Machine-learning estimates, not calculations

| compound | space group | system | functional | remark | result |
|---|---|---|---|---|---|
| α-Al2O3 | - | 1NN complex of the N_O substitutional defect with S substituting for O | ML-predicted HSE06 | - | stabilization energy of the pair in N_O(0) + S_O(+2) → N_O–S_O(+2) 1.77 eV |
| polar orthorhombic HfO2 | - | complex of interstitial F and an extra H atom between lattice sites at nearest-neighbour separation | ML-estimated HSE06 | - | binding energy of the +1 complex 0.2 eV |
| silicon | - | Pd substituting for Si as a nearest neighbour of substitutional Se on the Si site | surrogate HSE06 | - | binding energy at E_F = mid-gap 1.34 eV |
| ZnO | P63mc | substitutional In on the Zn sublattice diffusing with a Zn vacancy carrying total charge -1, wurtzite | surrogate r2SCAN | - | migration barrier 1.2 eV |
| rhombohedral LaAlO3 | R-3c | 1NN complex of the N_O substitutional defect with substitutional As on the La site | surrogate HSE06 | shallow levels aren't counted | ε(+3/+1) − E_V 1.31 eV |
| cubic In2O3 | - | Cu at a site normally held by In adjacent to Sn substituting for In | surrogate HSE06 | shallow levels aren't counted | 0/-1 level relative to the VBM 1.49 eV |
| alpha-SnO | - | Nb_Sn-Sc_Sn complex | ML-predicted HSE06 | - | pair binding energy at total charge +2 -0.14 eV |
| monoclinic ZrO2 | - | extra Ni atom between lattice sites directly beside substitutional N on the O site | ML-HSE06 | - | association energy for N_O(+4) + Ni_i(+3) → N_O–Ni_i(+7) -1.38 eV |
| MgO | Fm-3m | nearest-neighbour pair of interstitial Cl and N substituting for O | ML-HSE06 | - | stabilization energy of the pair in N_O(+1) + Cl_i(+1) → N_O–Cl_i(+2) 0.68 eV |
| hafnon, HfSiO4 | - | interstitial N immediately neighbouring one Zr atom in place of a host Si atom | estimated HSE06 | shallow levels aren't counted | ε(-1/-2) − E_V 4.81 eV |
| InGaZnO4 | P2/m | P migration by the interstitial mechanism, ordered crystalline, charge -1 | estimated HSE06 | - | migration barrier 1.03 eV |
| AlAs | F-43m | O migration by the vacancy mechanism, zinc-blende, on As's site, paired with a vacancy of As, charge +2 | surrogate HSE06 | - | migration barrier 2.54 eV |
| 4H-SiC | - | Zn at a site normally held by C with a single Si interstitial as its nearest neighbour | surrogate HSE06 | - | binding energy (positive if they attract) (Fermi level at mid-gap) 3.28 eV |
| GeO2 | P42/mnm | vacancy-mediated Be diffusion, rutile, on Ge's site, paired with a vacancy of Ge, charge -6 | ML-predicted r2SCAN | - | migration enthalpy 2.27 eV |
| wurtzite GaN | - | single Nb atom replacing Ga directly beside one Sc atom in place of a host Ga atom | ML-HSE06 | - | binding energy for Nb_Ga(0) + Sc_Ga(0) → Nb_Ga–Sc_Ga(0) 0.22 eV |
| HfZrO4 | Pc | Li_Hf substitutional defect in the first coordination shell of one C atom in an interstitial position, an ordered alloy | estimated HSE06 | - | neutral-state association energy 7.67 eV |